TiZrV₂Sn₂ (#160) by ML-r2SCAN meta-GGA → estimated energy gap 0.00 eV
calcium zirconate(110) surface (#14) by ML-r²SCAN+rVV10 → specific surface energy 1.40 J m-2
zinc orthotitanate (#139), neutral missing oxygen atom (v_O), O-rich limit by ML-r2SCAN meta-GGA → formation enthalpy 4.09 eV
Ca (Im-3m), dilute Cu solute by ML-r2SCAN meta-GGA → ΔH_sol (elemental solute reference) 0.72 eV